Estimated by a model fitted to DFT

| Crystal | Symmetry | Case | Method | Result |
|---|---|---|---|---|
| α-Al2O3 | R-3c | P on O's site next to Ti on Al's site | estimated HSE | E_bind for P_{O}•• + Ti_{Al}• ⇌ (P_{O}–Ti_{Al})••• (isolated defects minus complex) -0.28 eV |
| zircon-type hafnium(IV) silicate | - | complex formed by a Se-for-O substitution and the Ni interstitial (Se_{O}–Ni_{i}) | estimated HSE | E_bind for Se_{O}•• + Ni_{i}••• ⇌ (Se_{O}–Ni_{i})••••• (isolated defects minus complex) -1.3 eV |